Approximate values from a learned model for known or invented materials (not first-principles results):

Calculations on glassy (WO3)0.33(SiO2)0.29(ZnO)0.29(SnO2)0.09 with ML-r²SCAN (remark: a learned potential made the glass) yield a static relative permittivity of 8.6.
Calculations on glassy (PbO)0.635(GeO2)0.169(HfO2)0.138(Nb2O5)0.058 with ML-r²SCAN (remark: a learned potential made the glass) yield a static relative permittivity of 19.8.
Calculations on glassy Nb2O5-CaO-B2O3-TiO2 (molar ratio 48:30.4:12:9.6) with ML-r²SCAN (remark: a learned potential made the glass) yield a static relative permittivity of 18.2.
Calculations on amorphous Si89Mg11 oxynitride with 49% N with ML-r²SCAN (remark: a learned potential made the glass) yield a static relative permittivity of 6.91.